Machine-learning estimates, not calculations

Fe on Hf's site next to N on O's site in ferroelectric orthorhombic HfO2 was studied in surrogate HSE06 (remark: shallow levels aren't counted), where its CBM-referenced depth of ε(+5/+4) equals 5.3 eV.
Within ML-estimated HSE06, Sn on Si's site next to a vacancy of N in β-Si3N4 (remark: shallow levels aren't counted) is found to have a E_C − ε(-1/-3) of 1.2 eV.
The C_Ga-O_i pair in beta-Ga2O3 (C2/m) was studied in ML-estimated HSE06 (remark: shallow levels aren't counted), where its transition level below conduction band (+3/+2) equals 3.61 eV.
Within ML-predicted HSE06, the nearest-neighbour pair of W at a site normally held by In and Mo substituting for In in bixbyite In2O3 (remark: shallow levels aren't counted) is found to have a transition level below conduction band (+4/+3) of 0.6 eV.
W on Al's site next to interstitial F in B3 AlAs was studied in ML-HSE06 (remark: shallow levels aren't counted), where its +2/+1 level below the conduction band minimum equals 1.65 eV.
The Te_O substitutional defect as a nearest neighbour of the Sn-on-La substitution in hexagonal La2O3 (P-3m1) was studied in ML-estimated HSE06 (remark: shallow levels aren't counted), where its transition level below conduction band (+3/+1) equals 3.65 eV.
Within ML-HSE06, a complex of the Zr_Al substitutional defect and an extra Cu atom between lattice sites at nearest-neighbour separation in alpha-Al2O3 (remark: shallow levels aren't counted) is found to have a charge transition level (+4/+3) below the conduction band minimum of 7.73 eV.
Within ML-HSE06, P substituting for O next to a P_O substitution in cuprite Cu2O (remark: shallow levels aren't counted) is found to have an energy of the +1/0 transition below the conduction band bottom of 1.48 eV.
Within surrogate HSE06, Mg on W's site next to N on Se's site in bulk 2H-WSe2 (remark: shallow levels aren't counted) is found to have a -2/-3 transition level relative to the CBM (downward) of 0.26 eV.
W on the In sublattice in the first coordination shell of Zr occupying one Zn site in crystalline InGaZnO4, with Ga and Zn ordered in rows was studied in estimated HSE06 (remark: shallow levels aren't counted), where its energy of the +4/+3 transition below the conduction band bottom equals 0.94 eV.
Mo replacing an Al atom paired with a H_i interstitial in wurtzite AlN (P63mc) was studied in surrogate HSE06 (remark: shallow levels aren't counted), where its E_C − ε(+3/+2) equals 4.62 eV.
Within surrogate HSE06, the Mg_B-C_i pair in cubic BN (remark: shallow levels aren't counted) is found to have a charge transition level (0/-1) below the conduction band minimum of 2.7 eV.
Within ML-HSE06, a complex of a P_Si substitution and a Cu atom at an interstitial site in silicon (remark: shallow levels aren't counted) is found to have a +2/+1 transition level relative to the CBM (downward) of 0.61 eV.
Within estimated HSE06, Ca on Si's site next to Hf on Si's site in α-quartz SiO2 (remark: shallow levels aren't counted) is found to have a transition level below conduction band (+2/+1) of 7.65 eV.
The Ga_Ca-V_Ca complex in CaF2 (Fm-3m) was studied in surrogate HSE06 (remark: shallow levels aren't counted), where its -1/-3 level below the conduction band minimum equals 1.47 eV.
Within ML-predicted HSE06, a complex of the Mo_Zn substitutional defect and an extra Li atom between lattice sites at nearest-neighbour separation in zinc-blende ZnS (remark: shallow levels aren't counted) is found to have a ε(+1/0) measured down from the conduction band edge of 0.82 eV.
Within surrogate HSE06, a Mo_Ga substitution next to the As vacancy in zinc-blende GaAs (remark: shallow levels aren't counted) is found to have a transition level below conduction band (0/-1) of 0.47 eV.
Within ML-estimated HSE06, B on Si's site next to interstitial N in 4H-SiC (remark: shallow levels aren't counted) is found to have a transition level below conduction band (+2/+1) of 2.87 eV.
Within surrogate HSE06, a complex of a vacant Zr site and interstitial Fe in monoclinic ZrO2 (P21/c) (remark: shallow levels aren't counted) is found to have a transition level below conduction band (+1/0) of 3.72 eV.
Mn on the Ga site next to a Si_N substitution in wurtzite GaN was studied in ML-predicted HSE06 (remark: shallow levels aren't counted), where its +5/+4 transition level relative to the CBM (downward) equals 3.16 eV.
C on P's site next to Ga on P's site in zinc-blende InP (F-43m) was studied in ML-HSE06 (remark: shallow levels aren't counted), where its E_C − ε(-1/-2) equals 0.19 eV.
Within estimated HSE06, an O atom at an interstitial site beside interstitial H in 2H-MoS2 (P63/mmc) (remark: shallow levels aren't counted) is found to have a distance of the +1/0 level below the conduction band of 0.43 eV.
Substitutional O on the Ge site with a vacant Ge site as its nearest neighbour in rutile GeO2 (P42/mnm) was studied in estimated HSE06 (remark: shallow levels aren't counted), where its energy of the +1/0 transition below the conduction band bottom equals 2.58 eV.
A complex of a single Si atom replacing O and Ga at a site normally held by Y at nearest-neighbour separation in bixbyite Y2O3 was studied in estimated HSE06 (remark: shallow levels aren't counted), where its charge transition level (+6/+4) below the conduction band minimum equals 3.87 eV.